Values estimated by a neural network for known or invented materials.

## KP4N7 (Pnma), Sb_N center
an ML model of the study of a defect (r2SCAN, against HSE06's band edges) results
remark: further charges may be stable
mid-gap defect formation energy in the most favourable chemical-potential limit: 4.28 eV

## ZnHo10O16 (R3m), Zn_Ho center, in the growth regime where the defect forms most readily
ML-r2SCAN with HSE06 band edges results
remark: further charges may be stable
defect formation energy at mid-gap: 0.49 eV

## Na2TlVO4 (I-42m), N_O center
an ML model of the study of a defect (r2SCAN, against HSE06's band edges, with one trapped carrier's self-interaction removed) results
remark: further charges may be stable
mid-gap defect formation energy in the most favourable chemical-potential limit: 2.87 eV

## Be3GePN5 (Pna21), N_i center, in the growth regime where the defect forms most readily
ML-r2SCAN with HSE06 band edges results
remark: further charges may be stable
defect formation energy at mid-gap: 6.46 eV